Please note that all values here are machine-learned estimates of the indicated method's results, not actual calculations or measurements. Some random noise has been added.

Q: What is the ML-estimated DFT (r2SCAN) work of separation after relaxation for the interface between Au (111) and rutile-structured SnO2 (110) containing 3.5 atoms/nm² of H (remark: not checked against measurements)? A: about 0.1 J/m^2.
Applied to the Os/Si (100) heterointerface hosting an interstitial Na atom (remark: an idealized interface), ML-estimated DFT (r2SCAN) gives the segregation energy per atom (most stable interface position minus a position inside the semiconductor) as -1.9 eV.
Checked the ML-estimated r2SCAN+rVV10 separation energy per unit area (after relaxation, impurity kept on the side that minimizes the energy) for the interface between Ca (111) and N-terminated ε-Fe2N-structured Ta2N (11-21) containing 4.9 N atoms per square nanometre (remark: this method has passed no lab check, and failed one on pairs that react) and got 1.1 J/m^2.
Question: For Cu on Si (111) with a substitutional Bi atom at the interface (remark: an idealized interface), what is the segregation energy in ML-estimated DFT (r2SCAN)? Answer: -0.74 eV.
System: the O–La complex (O_Ge–La_Ge) in zinc blende SiGe (an ordered alloy); functional: ML-estimated hybrid DFT (HSE06); binding energy of the complex (positive if bound) for neutral defects: 3.38 eV.
Result for PdGa5 on Si (100) with the S-on-Si substitution at the interface (remark: an idealized interface), ML-estimated DFT (r2SCAN) level, minimum segregation energy (interface minus semiconductor interior, at the most favourable site): -2.2 eV.
According to ML-estimated DFT (r2SCAN), the best-site segregation energy (interface minus semiconductor interior) for interstitial Al in the interfacial region of Pt2Sn3/Si (111) (remark: an idealized interface) equals -3.12 eV.
For reference, the ML-estimated r2SCAN+rVV10 relaxed film-substrate work of separation for RuAl (110) on WC-terminated ζ-Fe2N-structured W2C (110) with 0.75 ML of F between them (remark: this method has passed no lab check, and failed one on pairs that react) is about 1.1 J/m^2.
The ML-estimated DFT (r2SCAN) functional places the interfacial segregation energy for the S interstitial in the interfacial region of VGe2/Si (111) (remark: an idealized interface) at -2.6 eV.
